Values estimated by a neural network for possibly hypothetical materials (not simulated directly)

Task: estimate the ML-r2SCAN+rVV10 result for amorphous Al96Te4 oxide (remark: a learned potential made the glass).
Answer: Young's modulus 159 GPa

Q: What does ML-r2SCAN+rVV10 give for glassy Te0.64Ga0.24Sb0.12 (remark: a learned potential made the glass)?
A: The Young's modulus is 24.0 GPa.

Q: What does ML-r2SCAN+rVV10 give for glassy Hf0.7B0.21Zr0.09O1.9 (remark: a learned potential made the glass)?
A: The Young's modulus is 134 GPa.

Q: What does ML-r2SCAN give for a-Ni0.58Ti0.28Zr0.14 (remark: a learned potential made the glass; the modulus is about 15% above a fully relaxed glass's)?
A: The Young's modulus is 109 GPa.